{"compound": "GaTe3(010) surface", "space_group": "P21", "method": "ML-DFT (r2SCAN)", "E_surf [J/m2]": 0.1}
{"compound": "SrHfN2", "space_group": "R-3m", "method": "ML-r2SCANh", "ion-clamped dielectric constant": 7.7}
{"compound": "Ge", "space_group": "P63/mmc", "system": "dilute solid solution of zinc", "method": "ML-r2SCAN+rVV10", "solution energy relative to the elemental solute [eV]": 0.7}
{"compound": "InAs/GaAs0.625Sb0.375 on InP(001)", "method": "ML-HSE06 with spin–orbit coupling", "remark": "this method failed a lab check", "valence band offset Ev(first layer) − Ev(second layer) [eV]": -0.2}
{"compound": "ScAs on H-terminated diamond(001)", "method": "ML-DFT (r2SCAN)", "interfacial energy [J/m2]": 1.7}
{"compound": "amorphous Ge21S59Te20", "method": "ML-DFT (r2SCAN)", "remark": "a learned potential made the glass", "low-frequency dielectric constant": 9}
{"compound": "Mn5Fe2S8(101) surface", "space_group": "P2", "system": "from the bulk band edges", "method": "ML-hybrid DFT (HSE06)", "ionization potential (IP) [eV]": 6.6}
{"compound": "CsPb2Br5", "space_group": "P1", "method": "ML-DFT (r2SCAN)", "ε_elec from r2SCAN": 4.4}
{"compound": "Ru3Tl on top of amorphous SiO2", "method": "ML-DFT (r2SCAN)", "remark": "a learned potential made the glass; this method failed a lab check", "Φm,eff [eV]": 4.1}
{"compound": "Zr5CuBi3(10-10) surface", "space_group": "P63/mcm", "method": "ML-r2SCAN+rVV10", "electron work function [eV]": 4.1}
{"compound": "Cd3SiO5", "space_group": "P4/nmm", "system": "P_Si", "method": "ML-hybrid DFT (HSE06)", "remark": "further charges may be stable", "trap level Et − Ev (+/0) [eV]": 2.6}
{"compound": "crystalline Cr3Be on amorphous HfSiO4 with 7 O/nm² between them", "method": "ML-DFT (r2SCAN)", "remark": "a learned potential made the glass; this method failed a lab check", "Φm,eff [eV]": 4.9}